Machine-learning estimates, not calculations

Calculations on the nearest-neighbour pair of a single N interstitial and a single Li atom replacing Al in α-Al2O3 with surrogate HSE06 yield a binding energy of the +1 complex of 2.8 eV. Calculations on Fe on Ga's site next to Zn on In's site in CuAu-I ordered InGaAs2 (an ordered alloy) with ML-predicted HSE06 yield an energy gain upon Fe_Ga(0) + Zn_In(-1) → Fe_Ga–Zn_In(-1) of 0.03 eV. Calculations on O on the Si sublattice with one Cl atom in place of a host C atom as its nearest neighbour in 4H-SiC with estimated HSE06 yield a reaction energy gain for Cl_C(+3) + O_Si(0) → Cl_C–O_Si(+3) of 2.7 eV. Calculations on a complex of Ta on the Hf site and a Be atom at an interstitial site in monoclinic HfO2 with estimated HSE06 (remark: shallow levels aren't counted) yield a +1/0 thermodynamic level (from VBM) of 4.51 eV.